{"formula": "GaAs/In0.0625Ga0.9375As0.4375P0.5625 on GaAs(110)", "xc": "ML-HSE06 + spin-orbit coupling", "remark": "this method failed a lab check", "conduction band offset (In0.0625Ga0.9375As0.4375P0.5625 relative to GaAs) [eV]": 0.15}
{"formula": "AlAs0.1875Sb0.8125/InP heterojunction (substrate: InP(001))", "xc": "ML-HSE06 + spin-orbit coupling", "remark": "this method failed a lab check", "conduction band offset (InP relative to AlAs0.1875Sb0.8125) [eV]": -0.60}
{"formula": "In0.6875Ga0.3125As0.5625P0.4375/Al0.75Ga0.25As0.75Sb0.25 heterojunction (substrate: GaAs(001))", "xc": "ML-HSE06 + spin-orbit coupling", "remark": "this method failed a lab check", "conduction band offset (Al0.75Ga0.25As0.75Sb0.25 relative to In0.6875Ga0.3125As0.5625P0.4375) [eV]": 0.50}
{"formula": "Si0.71875Ge0.21875Sn0.0625/Sn on Ge(001)", "xc": "ML-HSE06 + spin-orbit coupling", "remark": "this method failed a lab check", "conduction band offset (Sn relative to Si0.71875Ge0.21875Sn0.0625) [eV]": 0.43}
{"formula": "In0.4375Ga0.5625As0.625P0.375/ZnSe0.6875Te0.3125 on InP(001)", "xc": "ML-HSE06 + spin-orbit coupling", "remark": "this method failed a lab check", "conduction band offset (ZnSe0.6875Te0.3125 relative to In0.4375Ga0.5625As0.625P0.375) [eV]": 0.52}
{"formula": "In0.25Al0.75As0.75Sb0.25/Al0.1875Ga0.8125As0.625P0.375 heterojunction (substrate: GaP0.6875Sb0.3125(001))", "xc": "ML-HSE06 + spin-orbit coupling", "remark": "this method failed a lab check", "conduction band offset (Al0.1875Ga0.8125As0.625P0.375 relative to In0.25Al0.75As0.75Sb0.25) [eV]": 0.18}
{"formula": "In0.9375Al0.0625As0.875Sb0.125/In0.625Ga0.375Sb on GaSb(110)", "xc": "ML-HSE06 + spin-orbit coupling", "remark": "this method failed a lab check", "conduction band offset (In0.625Ga0.375Sb relative to In0.9375Al0.0625As0.875Sb0.125) [eV]": 0.76}
{"formula": "Al0.75Ga0.25As0.25Sb0.75/In0.375Al0.625As heterojunction (substrate: InP(001))", "xc": "ML-HSE06 + spin-orbit coupling", "remark": "this method failed a lab check", "conduction band offset (In0.375Al0.625As relative to Al0.75Ga0.25As0.25Sb0.75) [eV]": -0.30}
{"formula": "Si0.125Ge0.875/Si0.8125Ge0.1875 on Si(110)", "xc": "ML-HSE06 + spin-orbit coupling", "remark": "this method failed a lab check", "conduction band offset (Si0.8125Ge0.1875 relative to Si0.125Ge0.875) [eV]": -0.09}
{"formula": "Hg0.125Zn0.75Mg0.125S/Zn0.9375Mg0.0625S heterojunction (substrate: Si(110))", "xc": "ML-HSE06 + spin-orbit coupling", "remark": "this method failed a lab check", "conduction band offset (Zn0.9375Mg0.0625S relative to Hg0.125Zn0.75Mg0.125S) [eV]": 0.34}
{"formula": "In0.8125Ga0.1875As/In0.25Al0.75As0.4375P0.5625 on GaAs(001)", "xc": "ML-HSE06 + spin-orbit coupling", "remark": "this method failed a lab check", "conduction band offset (In0.25Al0.75As0.4375P0.5625 relative to In0.8125Ga0.1875As) [eV]": 0.67}
{"formula": "In0.125Ga0.875As0.625Sb0.375/In0.1875Al0.8125As0.8125P0.1875 heterojunction (substrate: GaAs(110))", "xc": "ML-HSE06 + spin-orbit coupling", "remark": "this method failed a lab check", "conduction band offset (In0.1875Al0.8125As0.8125P0.1875 relative to In0.125Ga0.875As0.625Sb0.375) [eV]": 0.08}
{"formula": "Cd0.5Mg0.5S0.9375Se0.0625/In0.3125Al0.5Ga0.1875P heterojunction (substrate: InP(110))", "xc": "ML-HSE06 + spin-orbit coupling", "remark": "this method failed a lab check", "conduction band offset (In0.3125Al0.5Ga0.1875P relative to Cd0.5Mg0.5S0.9375Se0.0625) [eV]": 0.11}
{"formula": "MgSe/AlAs0.875Sb0.125 on GaSb(001)", "xc": "ML-HSE06 + spin-orbit coupling", "remark": "this method failed a lab check", "conduction band offset (AlAs0.875Sb0.125 relative to MgSe) [eV]": -0.33}
{"formula": "In0.6875Al0.3125As/In0.75Al0.25P heterojunction (substrate: Al0.8125Ga0.1875P(001))", "xc": "ML-HSE06 + spin-orbit coupling", "remark": "this method failed a lab check", "conduction band offset (In0.75Al0.25P relative to In0.6875Al0.3125As) [eV]": 0.27}
{"formula": "AlSb/In0.5625Al0.4375As0.4375Sb0.5625 heterojunction (substrate: GaSb(001))", "xc": "ML-HSE06 + spin-orbit coupling", "remark": "this method failed a lab check", "conduction band offset (In0.5625Al0.4375As0.4375Sb0.5625 relative to AlSb) [eV]": -0.56}